- ZrO2 with a Nb3Cd overlayer: ML-DFT-r2SCAN (remark: a learned potential made the glass) rigid work of separation 1.69 J/m²